Machine-learning estimates, not calculations

wurtzite GaN (space group P63mc), fluorine atom at an interstitial site beside molybdenum replacing a gallium atom | estimated HSE06 | binding energy for Mo_Ga(0) + F_i(-1) → Mo_Ga–F_i(-1): 0.51 eV
h-BN (space group P63/mmc), complex of Mg occupying one B site and a single Ni atom replacing B at nearest-neighbour separation | surrogate HSE06 | binding energy of the complex formed via Mg_B(-1) + Ni_B(0) → Mg_B–Ni_B(-1): 0.89 eV
monoclinic ZrO2 (space group P21/c), titanium in place of one zirconium atom beside silver at a zirconium site | ML-estimated HSE06 | binding energy (attraction positive) for Ag_Zr(+1) + Ti_Zr(+1) → Ag_Zr–Ti_Zr(+2): 0.18 eV
rhombohedral perovskite LaAlO3, complex of a rhenium atom occupying an aluminum site and antimony in place of one lanthanum atom | estimated HSE06 | defect-pair binding energy for Re_Al(0) + Sb_La(-2) → Re_Al–Sb_La(-2): 0.95 eV
4H-SiC, Mo on C's site next to interstitial Cr | surrogate HSE06 | binding energy for Mo_C(+2) + Cr_i(+2) → Mo_C–Cr_i(+4): -1.1 eV
β-Ga2O3, Mo_Ga substitution next to a Nb atom occupying a Ga site | ML-estimated HSE06 | complex binding energy, Mo_Ga(0) + Nb_Ga(0) → Mo_Ga–Nb_Ga(0): 0.15 eV
zinc-blende GaSb, B_Ga-Be_Ga complex | surrogate HSE06 | pair binding energy at total charge -1: -0.08 eV
zinc-blende GaP, interstitial K directly beside an interstitial F atom | estimated HSE06 | pair binding energy for a Fermi level at the conduction band's bottom: 0.67 eV
silicon, interstitial Cu atom in the first coordination shell of As substituting for Si | ML-predicted HSE06 | charge-neutral pair binding energy: 0.43 eV
β-Si3N4, interstitial Cr next to interstitial Mn | ML-estimated HSE06 | charge-neutral pair binding energy: 1.25 eV
monoclinic HfO2, interstitial Cu directly beside the Al_Hf substitutional defect | ML-HSE06 | binding energy for Al_Hf(0) + Cu_i(+2) → Al_Hf–Cu_i(+2): 1.5 eV
α-Al2O3, single Ca atom replacing Al and Hf occupying one Al site side by side | ML-HSE06 | binding energy when E_F lies at the conduction band's bottom: -0.14 eV
tetragonal SrTiO3, Ni_Ti-Sc_Ti complex | estimated HSE06 | binding energy (positive if they attract) (Ni_Ti(0) + Sc_Ti(-1) → Ni_Ti–Sc_Ti(-1)): -0.05 eV
N2 O1 Si2 (space group Cmc21), fluorine dopant on a nitrogen site neighboring vanadium at an interstitial site | ML-estimated hybrid DFT (HSE06) | binding energy for F_N^0 + vanadium_i^0 → (F_N-vanadium_i)^0 (positive means attraction): 1.83 eV
wurtzite AlN (space group P63mc), complex of the Ag_Al substitutional defect and Sn occupying one Al site at nearest-neighbour separation | ML-predicted HSE06 | equilibrium binding energy at mid-gap: 1.09 eV
bulk 2H-WS2, 1NN complex of Ti on the W sublattice with Hf on the W sublattice | ML-predicted HSE06 | reaction energy gain for Hf_W(-1) + Ti_W(-1) → Hf_W–Ti_W(-2): -0.1 eV